# ML estimates

Crystal; Symmetry; Case; Method; Hybrid-DFT (HSE06) adsorption energy for *N [eV]
La6Zn2C; P21/c, no. 14; (11-2) facet; an ML model of the study of adsorption in HSE06 (starting from r2SCAN's structures); -2.52